Compound  Method  Remark  Work of separation [J/m²]
K(110) on SrHfO3(001) (orthorhombic perovskite structure)  ML-r2SCAN+rVV10  this method failed a lab check  0.5